Output of a DFT surrogate for materials that may not exist (not first-principles results):

According to ML-r²SCAN+rVV10, amorphous Si–Sb–Te–Se (33 at.% Si, 16 at.% Sb, 25 at.% Te and 26 at.% Se) (remark: a learned potential made the glass) has a mass per unit volume of 4.27 g cm⁻³.
At the ML-r²SCAN+rVV10 with HSE06 band edges level, the Mo(100)/ZrSe₃(001) interface (remark: this method failed a lab check) shows an n-type SBH of 0.03 eV.
At the ML-DFT (r2SCAN) level, the Ru–Tb antisite pair in Rh12Ru19Tb5 [No. 189] (charge: 0) shows a defect formation energy E_form of a closely spaced antisite pair of 1.99 eV.
At the ML-r²SCAN+rVV10 level, orthorhombic CaGa₂IrSe₂Cl₈ [Pnc2, no. 30] shows an electron band mass of 12.8 m_e.